Estimates, from a fitted model

Columns: ML-estimated lattice parameter c [Å]; ML-estimated enthalpy of formation [eV/atom]; ML-estimated melting temperature T_m [K]; ML-estimated room-temperature thermal conductivity [W/(m K)]
LaSi₂As₂ (I4/mmm, #139), 12.82, -0.70, 1552, 9
Na₃Nb₃Ge₂O₁₃ (P-62m, #189), 7.20, -2.5, 1388, 1.8
CH₄Na₄S₉W₂ (P-4, #81), 8.53, -0.64, 682, 1.2
LaAl₂Ni₂C (P4/mmm, #123), 7.02, -0.55, 1644, 21
V₇Se₈ (P3₁21, #152), 5.80, -0.9, 1752, 3.9
Ca₂FeZn₂P₂O₂ (I4/mmm, #139), 21.26, -1.6, 1552, 2.7
Cl₃Co (R-3, #148), 15.78, -0.9, 534, 1.9
K2CuH4F4O2 (P42/mnm), 7.90, -1.9, 639, 1.4
LaV2GaO8 (I41/amd), 7.62, -2.7, 1582, 3.7
K₂.₁₄Rb₀.₈₆Sb₂Au₃ (R-3m, #166), 23.26, -0.42, 909, 0.74
CaMnInS₄ (P4/nbm, #125), 8.56, -1.3, 1255, 1.5
TbNa₃Bi₂ (P-3m1, #164), 8.08, -0.64, 1114, 1.4
Mg₂.₉₆In₀.₀₄As₂ (I4₁/acd, #142), 13.96, -0.74, 1600, 3.2
Gd₀.₈₃Y₀.₁₇PtMg (P-62m, #189), 5.11, -0.9, 1565, 13
Ce₁₀S₁₉ (P4₂/n, #86), 6.79, -2.2, 1910, 2.0
Ce₂Au₂Sn (P4/mbm, #127), 4.390, -0.8, 1539, 5.9
KAgMnS₂ (I4/mmm, #139), 12.08, -0.9, 1210, 1.1
DyGa0.06Al1.94Pt5 (I4/mmm), 13.32, -1.0, 1899, 26
Ba₄La₂Cu₂O₉ (P-4n2, #118), 7.57, -2.7, 1859, 1.8
Cr₀.₈Al₀.₂F₄ (P4₂/mnm, #136), 9.62, -2.7, 575, 2.1
PrSc₁.₀₇Ge₀.₉₃ (I4₁/amd, #141), 13.87, -0.8, 1898, 4.1
VH₇N₄ (P4₂/nmc, #137), 5.46, -0.31, 573, 4.0
Al1.63Ga1.37Ni2 (P-3m1), 4.479, -0.54, 1393, 80
Ni₂Sm₃Sb₃O₁₄ (R-3m, #166), 13.98, -2.4, 1930, 2.8
Y2In2GeRh (P63/mmc), 6.08, -0.80, 1531, 12
K₂Te₃SO₁₁ (R-3c, #167), 17.03, -1.5, 883, 1.1
Y₃Sb₂Te₃Pt₉ (P-62m, #189), 6.78, -0.9, 1561, 6.5
Tl₅Cd₂I₄Br₅ (I4/mcm, #140), 10.52, -0.8, 633, 0.28
Sr₀.₅₆La₁.₄₄CuO₄ (I4/mmm, #139), 16.03, -2.8, 1855, 2.9
NaY₃SiSe₇ (P6₃, #173), 6.61, -1.7, 1428, 0.9
Gd₄Cl₆O (P6₃mc, #186), 9.14, -2.5, 1281, 1.0
Tl₂GeCl₆ (P6₃mc, #186), 8.21, -1.1, 605, 0.59